Estimates, from a fitted model

# ML-estimated modulus of compression [GPa]; ML-estimated volume per atom [Å³ per atom]
Li2ZnSiO4: 95 10.25
SrH4SeO6: 36.3 11.52
trisilver arsenide (Ag3As) (P6_3/mmc): 85 17.70
magnesium cobalt antimonide MgCo4Sb: 137 13.49
Gd2Bi0.96Sb0.04O2: 67 20.8
HgSe0.8S0.2: 55 27.3
MnGaLi2 intermetallic: 41.2 15.33
Ba2.25Sr0.75MoNbO8.5 (R-3m): 75 15.16
Sn4Ir2Au intermetallic (R-3m): 128 20.5
Li7Al3Te8: 25.7 27.1
ScAlH3N3: 64 9.68
Ir0.72Os0.28 (P63/mmc): 367 14.03
Ti0.21V0.79 intermetallic: 150 14.58
GeAu: 95 18.70
Mg2BaVPO8: 76 12.67
europium strontium gallium oxide Eu2SrGa2O7: 138 12.93
magnesium silicide Mg5Si4: 59 19.82
KB(WO4)2: 64 13.67
iridium gallium boride Ir5GaB2: 302 12.33
Ni2Mo3C0.8N0.2 (P4_132): 325 12.11
iron ruthenium fluoride FeRuF6: 20.3 12.78
calcium thallium chromium oxide CaTl4Cr2O9: 62 15.97
Ba2CaSeO6: 124 13.98
Zn0.8874Cd0.0986Te0.755Bi0.259: 46.9 28.9
gold palladium telluride Au0.5Pd0.5Te2: 52 25.7
PrAl4Mg12 intermetallic: 49.3 22.2
V2Se3: 78 18.57
zinc hexafluoroarsenate (Zn(AsF6)2): 18.5 13.47
Br2C2EuO2: 18.2 21.3
lanthanum silver selenide LaAgSe2: 56 25.7
V2In2O7: 198 11.27
magnesium manganese antimonide MgMnSb2: 43.7 24.0